Mg₆RhIr (space group Pmm2)
functional: ML-r²SCAN
plasma frequency: 4.76 eV

interface between TaC and AlGaN₂(101̄0)
functional: ML-r²SCAN
interface energy: 1.51 J/m²

Cs₃CdSiAgTe₅ (space group P2₁/c), temperature: 300
functional: ML-r2SCAN+rVV10
mean lattice thermal conductivity with one isotope of each element at 300 K by the Boltzmann equation in r2SCAN: 0.240 W/(m K)

Tl2ZnCl4 (space group P21/m)
functional: ML-r2SCAN+rVV10
hole mass: 1.37 m_e

MgCeN2 (space group R-3m), at 300 K
functional: ML-r²SCAN
isotopically pure lattice thermal conductivity: 6.5 W/(m K)

scandium(III) sulfide (space group R3̄), at a temperature of 300 K
functional: ML-r²SCAN
isotopically pure lattice thermal conductivity: 5.7 W/(m K)

Ca₂InHO₃ (space group P4/nmm)
functional: ML-HSE06
energy of formation: -2.02 eV/atom

Nb₂Ca₃ (space group Fdd2)
functional: ML-r²SCAN
energy of formation: 0.21 eV/atom

Co₈TiGe₇N₁₆ (space group P4̄)
functional: ML-r²SCAN
estimated band gap: 0.24 eV

amorphous Hf70Nb11La11Y8 oxide
functional: ML-r2SCAN with HSE06's shift
remark: a learned potential made the glass; this method failed a lab check
estimated Tauc gap: 4.61 eV

Hf₆PdC₄ (space group Cmcm), Pd–Hf exchange defect, charge: 0
functional: ML-r²SCAN
energy to exchange two nearby atoms: 4.26 eV

K3TaTe2S2 (space group Fmm2)
functional: ML-r2SCAN+rVV10
estimated band gap: 1.89 eV

dichromium pentoxide (space group C2/c)
functional: ML-HSE06
estimated band gap: 1.14 eV

Tb2Gd2Al2O9 (space group Cmm2)
functional: ML-r²SCAN
shear modulus: 96 GPa

junction between Si₀.₆₅₆₂₅Ge₀.₃₄₃₇₅ and Ge on a (001) Si₀.₂₁₈₇₅Ge₀.₇₈₁₂₅ substrate
functional: ML-HSE06 + SOC
remark: this method failed a lab check
electron barrier from the first layer into the second: 0.45 eV

Ba5Ga5Sb (space group P-6m2), Ga and Ba on each other's sites, charge: 0
functional: ML-r2SCAN+rVV10
energy to exchange two nearby atoms: 3.01 eV

Ca2GaAgO6 (space group C2/m)
functional: ML-r²SCAN
mean electron mass: 1.49 m_e

Fm-3m Au(100) on R3m InGaZnO4(11-20)
functional: ML-r2SCAN+rVV10 with HSE06 band edges
remark: this method failed a lab check
electron barrier: 0.79 eV

La3Mg7Ti (space group P63/mmc)
functional: ML-r²SCAN
phonon-limited resistivity at 300 K: 117 μΩ cm

rhombohedral GeTe(112̄0) deposited on Cu₂CdSiS₄(010)
functional: ML-r2SCAN+rVV10
remark: this method failed a lab check
work of separation: 0.37 J/m²

amorphous In₁₄As₃₁Te₂₃Se₃₂
functional: ML-r2SCAN with HSE06's shift
remark: a learned potential made the glass; this method failed a lab check
estimated Tauc gap: 1.01 eV

Ba₂Sr₆Al₂₀In₁₅Ga₅ (space group P2₁/m)
functional: ML-r²SCAN
plasma frequency: 2.93 eV

amorphous Sn₈Sb₈Te₇₀Se₁₄
functional: ML-r2SCAN+D3
remark: a learned potential made the glass
formation energy: 0.01 eV/atom

Sc₂AuGa₂ (space group Pbcm)
functional: ML-r²SCAN
estimated band gap: 0.00 eV